Output of a DFT surrogate for known or invented materials.

compound; space group; system; functional; remark; result
Ca2La2O5; Cmcm; -; ML-DFT-r2SCAN; -; bulk modulus 109 GPa
amorphous Hf0.9Mg0.1O1.9 deposited on 1L-MoSe2; -; -; ML-r2SCAN with hybrid band edges; "a learned potential made the glass; this method failed a lab check"; electron barrier 2.06 eV
Ga3Sn4; P312; -; ML-DFT-r2SCAN; -; mean linear thermal expansion at 300 K 18.4 ppm/K
BaMg2Bi2(10-11) covered by YN(100); -; -; ML-r2SCAN+rVV10 with HSE06 band edges; -; valence offset (film less substrate) -1.30 eV
Lu2Zn3B4O12; P1; -; ML-DFT-r2SCAN; -; mean lattice thermal conductivity with one isotope of each element at 300 K by the Boltzmann equation in r2SCAN 4.3 W/(m K)
Li5NbO4; P-1; -; ML-DFT-HSE06; -; electronic permittivity 4.30
Cu3AsS4; I-42m; Ge on As's site, in the growth that favours it most; ML-r2SCAN with HSE06 band edges; further charges may be stable; formation energy with Fermi level in mid gap 0.00 eV
cubic C(100) covered by MgGeAs2(100), fit 3; -; -; ML-r2SCAN+rVV10; this method failed a lab check; work of separation 2.74 J/m²
Ba2Fe2Po5; P1; -; ML-DFT-r2SCAN; -; shear modulus 9.8 GPa
MoRuGe; F-43m; -; ML-DFT-r2SCAN; -; predicted band gap 0.00 eV
amorphous Mo78Co22 oxynitride with 7% N; -; -; ML-r2SCAN+rVV10; a learned potential made the glass; Young's modulus 51.7 GPa
YIr4Zn8; I4/mmm; -; ML-DFT-r2SCAN; -; shear modulus 61 GPa
junction between Si0.65625Ge0.34375 and Si0.8125Ge0.1875 on a (110) GaAs substrate; -; -; ML-HSE06+SOC; this method failed a lab check; hole barrier from the first layer into the second 0.09 eV
ordered MgIn0.5Ga1.5; C2/c; (310) surface; ML-DFT-r2SCAN; -; work function 3.91 eV
Na2Li4Ag3; I41/amd; (118) surface; ML-DFT-r2SCAN; -; work function 2.80 eV
Ag2CdGeSeS3; Cm; (100) surface; ML-r2SCAN+rVV10; -; surface energy 0.45 J/m2
IrPtGe6S2; P-1; -; ML-DFT-r2SCAN; -; bulk modulus 99 GPa
LiNi3B2; P6222; -; ML-DFT-r2SCAN; -; bulk modulus 195 GPa
Ra3Ti2O7; I4/mmm; interstitial oxygen; ML-DFT-HSE06; further charges may be stable; transition level above valence band (+1/0) 0.73 eV
potassium scandium double tungstate; P-3m1; (0001) surface; ML-r2SCAN+rVV10; -; surface energy 0.34 J/m2
MnCoGe2; Cmcm; (011) surface; ML-DFT-r2SCAN; -; work function 4.49 eV
Fe19GaN5; P4/m; neutral missing nitrogen atom, nitrogen-rich environment; ML-DFT-r2SCAN; -; defect formation energy 0.66 eV
K2BaNb2O7; I4/mmm; T = 300 K; ML-DFT-r2SCAN; -; isotopically pure lattice thermal conductivity 4.1 W/(m K)
Cs2RbVBr6; C2/m; -; ML-r2SCAN+U+rVV10; -; mean electron mass 16.4 m_e
interface between Pb(111) and MnP-type IrSi(010); -; -; ML-r2SCAN+rVV10; this method failed a lab check; work of separation 1.83 J/m²
CaBAsO5; P-1; -; ML-DFT-HSE06; -; predicted band gap 5.55 eV
TiIr contact on Ge(001); -; -; ML-DFT-r2SCAN; -; interface energy 0.79 J/m²
interface between TiAl(101) and thortveitite-type Y2Si2O7(110); -; -; ML-r2SCAN+rVV10 with HSE06 band edges; -; electron barrier 1.82 eV
Hf8SiC4; I4/m; (110) surface; ML-DFT-r2SCAN; -; work function 3.44 eV
Cu4HfS4; Pm; -; ML-DFT-HSE06; -; predicted band gap 2.17 eV
Li2V2Si5O13; P-1; -; ML-DFT-r2SCAN; -; hole mass 24.8 m_e
Hf6S2N3; C2/m; -; ML-DFT-r2SCAN; -; shear modulus 98 GPa